Surrogate-model predictions

Crystal & Case & Method & Result \\
\hline
monoclinic HfO2 & one Hf atom in an interstitial position directly beside one Se atom in place of a host O atom & ML-HSE06 & pair binding energy at total charge +3 0.5 eV \\
α-quartz SiO2 & one K atom in an interstitial position adjacent to the Si monovacancy & ML-HSE06 & association energy for v_Si(-3) + K_i(+1) → v_Si–K_i(-2) 5.12 eV \\
zinc-blende GaAs & single Li interstitial next to a single As vacancy & ML-HSE06 & energy gain upon v_As(-1) + Li_i(+1) + 2 e⁻ → v_As–Li_i(-2) 0.98 eV \\
4H-SiC & Ti on Si's site next to interstitial Na & ML-predicted HSE06 & binding energy when E_F lies at mid-gap 0.35 eV \\